Estimated by a model fitted to DFT

1. thallium indium disulfide (0001) [P6_3/mmc] on gallium selenide (0001) [P-6m2]: ML-r2SCAN+rVV10 W_sep 0.21 J m⁻²
2. Bi2Se3O10(100) [C2/c] on titanium dioxide (112) [I4_1/amd]: ML-r2SCAN+rVV10 W_sep 0.78 J m⁻²
3. Bi3Se4(0001) [R-3m] on neodymium hexaboride (111) [Pm-3m]: ML-r2SCAN+rVV10 W_sep 0.61 J m⁻²
4. molybdenum(111) [Im-3m] on CaGeN2(001) [I-42d]: ML-r2SCAN+rVV10 (remark: this method failed a lab check: work of separation) W_sep 3.19 J m⁻²
5. ruthenium aluminide (110) [Pm-3m] on scandium arsenide (100) [Fm-3m]: ML-r2SCAN+rVV10 W_sep 2.51 J m⁻²
6. AlTi4N3(0001) [P6_3/mmc] on BiGaO3(100) [Pcca]: ML-r2SCAN+rVV10 (remark: this method failed a lab check: work of separation) W_sep 4.24 J m⁻²
7. BaMg2Sb2(0001) [P-3m1] on hafnium oxide (111) [Fm-3m]: ML-r2SCAN+rVV10 W_sep 0.77 J m⁻²
8. gallium selenide (0001) [P6_3/mmc] on magnesium iodide (01-11) [P-3m1]: ML-r2SCAN+rVV10 W_sep 0.17 J m⁻²